Estimated by a model fitted to DFT

## D03 LaMg3(110)/cubic LaPt2(110)
ML-estimated r²SCAN+rVV10 results
interfacial work of separation: 2.67 J/m²

## Fm-3m Ca(100) on Immm K2PtS2(001)
ML-estimated r²SCAN+rVV10 results
remark: this method failed a lab check: work of separation
interfacial work of separation: 0.54 J/m²

## Pnma LaBO3(101) on Pnna GeAsSe(001)
ML-estimated r²SCAN+rVV10 results
interfacial work of separation: 0.36 J/m²

## Fm-3m ZrN(100) on I4/m Nb21S8(100)
ML-estimated r²SCAN+rVV10 results
interfacial work of separation: 2.98 J/m²

## monoclinic PbTi3O7(001)/rhombohedral cadmium chloride (0001)
ML-estimated r²SCAN+rVV10 results
interfacial work of separation: 0.36 J/m²

## I41/a ZrGeO4(001) on Pca21 ZrO2(100)
ML-estimated r²SCAN+rVV10 results
interfacial work of separation: 2.26 J/m²

## La(111) on CeO2(111) (fluorite structure)
ML-estimated r²SCAN+rVV10 results
remark: this method failed a lab check: a work of adhesion's change between two substrates
interfacial work of separation: 2.55 J/m²

## titanium disilicide (001) (Fddd)/tetragonal hafnium dihydride (112)
ML-estimated r²SCAN+rVV10 results
interfacial work of separation: 2.67 J/m²

## L12 CuAu3(111)/fcc platinum(111)
ML-estimated r²SCAN+rVV10 results
interfacial work of separation: 3.33 J/m²

## β-Ta2N(0001)/trirutile magnesium antimonate (101)
ML-estimated r²SCAN+rVV10 results
remark: this method failed a lab check: work of separation
interfacial work of separation: 4.1 J/m²

## cubic lithium bromide (110)/cubic rubidium fluoride (100)
ML-estimated r²SCAN+rVV10 results
interfacial work of separation: 0.34 J/m²

## orthorhombic iridium monosilicide (010)/rhombohedral RbErO2(10-14)
ML-estimated r²SCAN+rVV10 results
remark: this method failed a lab check: work of separation
interfacial work of separation: 1.19 J/m²

## P63/mmc NiAs(10-10) on R-3 MgTiO3(01-12)
ML-estimated r²SCAN+rVV10 results
remark: this method failed a lab check: work of separation
interfacial work of separation: 0.59 J/m²

## bcc tantalum(100)/hexagonal hafnium diboride (0001)
ML-estimated r²SCAN+rVV10 results
interfacial work of separation: 6.32 J/m²

## fcc silver(110)/hexagonal YGa2(10-11)
ML-estimated r²SCAN+rVV10 results
interfacial work of separation: 2.12 J/m²

## tetragonal strontium orthotitanate (110)/tetragonal silver aluminum selenide (110)
ML-estimated r²SCAN+rVV10 results
interfacial work of separation: 0.64 J/m²

## Im-3m K(100) on Im-3m Cr(100)
ML-estimated r²SCAN+rVV10 results
interfacial work of separation: 0.62 J/m²

## L12 ThRh3(111)/hexagonal Pt2Ge(11-21)
ML-estimated r²SCAN+rVV10 results
interfacial work of separation: 3.54 J/m²

## cubic strontium oxide (100)/orthorhombic silver(III) oxide (010)
ML-estimated r²SCAN+rVV10 results
interfacial work of separation: 1.91 J/m²

## tetragonal manganese(II) fluoride (110)/cubic cesium lead fluoride (110)
ML-estimated r²SCAN+rVV10 results
interfacial work of separation: 0.7 J/m²

## Pna21 ZnSiN2(120) on I4/mmm Ca4As2O(001)
ML-estimated r²SCAN+rVV10 results
interfacial work of separation: 1.32 J/m²

## cubic potassium zinc fluoride (110)/hexagonal CaIn2P2(10-10)
ML-estimated r²SCAN+rVV10 results
interfacial work of separation: 0.45 J/m²

## nickel(111) bonded to dinickel silicide (100)
ML-estimated r²SCAN+rVV10 results
remark: this method has passed no lab check, and failed one on pairs that react
interfacial work of separation: 3.96 J/m²

## cubic cesium hexachloroplatinate (111)/rhombohedral RbErS2(0001)
ML-estimated r²SCAN+rVV10 results
interfacial work of separation: 0.33 J/m²

## Pnma SrTa2O6(100) on P31c Si3N4(10-10)
ML-estimated r²SCAN+rVV10 results
interfacial work of separation: 2.49 J/m²

## rhombohedral Pt2Te3(0001)/orthorhombic strontium zinc oxide (001)
ML-estimated r²SCAN+rVV10 results
remark: this method failed a lab check: work of separation
interfacial work of separation: 0.55 J/m²

## orthorhombic thallium iodide (010)/rhombohedral cesium germanium iodide (11-20)
ML-estimated r²SCAN+rVV10 results
interfacial work of separation: 0.14 J/m²

## hexagonal LaZn5(11-21)/orthorhombic beryllium silicon nitride (010)
ML-estimated r²SCAN+rVV10 results
remark: this method failed a lab check: work of separation
interfacial work of separation: 1.97 J/m²

## copper(111) bonded to pentamolybdenum trisilicide (101)
ML-estimated r²SCAN+rVV10 results
remark: this method has passed no lab check, and failed one on pairs that react
interfacial work of separation: 3.43 J/m²

## NaCl-type ThGe(100)/rhombohedral KNdS2(0001)
ML-estimated r²SCAN+rVV10 results
remark: this method failed a lab check: work of separation
interfacial work of separation: 0.28 J/m²

## antiperovskite Sr3BiN(110)/cubic silicon(110)
ML-estimated r²SCAN+rVV10 results
interfacial work of separation: 1.36 J/m²

## L12 NbRh3(110)/perovskite yttrium chromite (100)
ML-estimated r²SCAN+rVV10 results
remark: this method failed a lab check: work of separation
interfacial work of separation: 2.92 J/m²